Surrogate-model predictions

compound & space group & system & method & result \\
\hline
HfO2 & Pca21 & interstitial Be next to interstitial K & ML-HSE06 & binding energy (positive if they attract) (Be_i(0) + K_i(+1) → Be_i–K_i(+1)) 0.28 eV \\
3C-silicon carbide & F-43m & K–Zr complex (K(i)–Zr(C)) & estimated HSE06 & binding energy (positive if they attract) (Fermi level at the conduction band's bottom) 0.46 eV \\
h-boron nitride & - & N–Lu complex (N(i)–Lu(B)) & ML-predicted HSE06 & binding energy (positive if they attract) (Lu_B(+1) + N_i(+1) → Lu_B–N_i(+2)) 1.5 eV \\
cubic diamond (carbon) & - & Be–Co complex (Be(i)–Co(C)) & ML-predicted HSE06 & binding energy (positive if they attract) (Co_C(-1) + Be_i(0) → Co_C–Be_i(-1)) 1.51 eV \\
wurtzite AlN & P63mc & Ca on Al's site next to interstitial C & ML-predicted HSE06 & binding energy (positive if they attract) (Ca_Al(-1) + C_i(+2) → Ca_Al–C_i(+1)) 1.72 eV \\
GaAs (gallium(III) arsenide) & - & vacancy–Se complex (V(Ga)–Se(As)) & ML-estimated HSE06 & binding energy (positive if they attract) (Se_As(+1) + v_Ga(-1) → Se_As–v_Ga(0)) 0.93 eV \\
quartz (silicon dioxide) & P3221 & Cu–Br complex (Cu(Si)–Br(O)) & ML-estimated HSE06 & binding energy (positive if they attract) (Br_O(+1) + Cu_Si(-1) → Br_O–Cu_Si(0)) 3.57 eV \\
Si (silicon) & - & Na–N complex (Na(i)–N(Si)) & ML-HSE06 & binding energy (positive if they attract) (N_Si(0) + Na_i(+1) → N_Si–Na_i(+1)) 0.31 eV \\
bixbyite indium sesquioxide & Ia-3 & vacancy–Si complex (V(In)–Si(O)) & ML-estimated HSE06 & binding energy (positive if they attract) (Fermi level at mid-gap) 6.61 eV \\
β-gallia & - & Sc–Ca complex (Sc(Ga)–Ca(Ga)) & ML-estimated HSE06 & binding energy (positive if they attract) (between neutral defects) 0.1 eV \\
α-Al2O3 & R-3c & Ga on Al's site next to Ni on Al's site & surrogate HSE06 & binding energy (positive if they attract) (Ga_Al(0) + Ni_Al(-2) → Ga_Al–Ni_Al(-2)) 0.08 eV \\
GaP (gallium(III) phosphide) & - & Cl–Cd complex (Cl(P)–Cd(Ga)) & surrogate HSE06 & binding energy (positive if they attract) (Fermi level at the conduction band's bottom) 0.51 eV \\
GaN (gallium(III) nitride) & - & B–Ag complex (B(Ga)–Ag(Ga)) & ML-predicted HSE06 & binding energy (positive if they attract) (between neutral defects) 0.52 eV \\
rutile stannic oxide & - & Mn–Zn complex (Mn(i)–Zn(Sn)) & estimated HSE06 & binding energy (positive if they attract) (Zn_Sn(-1) + Mn_i(+3) → Zn_Sn–Mn_i(+2)) 3.71 eV \\
InGaZnO4 (IGZO) & P2/m & Zn–Ag complex (Zn(O)–Ag(In)), ordered alloy & estimated HSE06 & binding energy (positive if they attract) (Ag_In(0) + Zn_O(+4) → Ag_In–Zn_O(+4)) 2.42 eV \\
Si2N2O (disilicon dinitride oxide) & Cmc21 & I–Cu complex (I(N)–Cu(Si)) & ML-predicted HSE06 & binding energy (positive if they attract) (between neutral defects) 7.07 eV \\
monoclinic zirconium oxide & - & Si–In complex (Si(Zr)–In(Zr)) & surrogate HSE06 & binding energy (positive if they attract) (Fermi level at the conduction band's bottom) -0.1 eV \\